Estimates from a network trained on simulations for materials that may not exist (not calculations).

When a triclinic C11H10Cl2CuIN2S2(010) slab (space group #2) is calculated with ML-r2SCAN+rVV10, the estimated gap at face is 1.75 eV.
When a triclinic P4S13V2(011) slab (space group #2) is calculated with ML-r2SCAN+rVV10, the estimated gap at face is 0.67 eV.
We ran ML-r2SCAN+rVV10 on the (100) surface of CsI4 (space group P21/c) and found that its estimated gap at face is 1.91 eV.
When a monoclinic FHfO4P(110) slab (space group #15) is calculated with ML-r2SCAN+U, the estimated gap at face is 5.49 eV.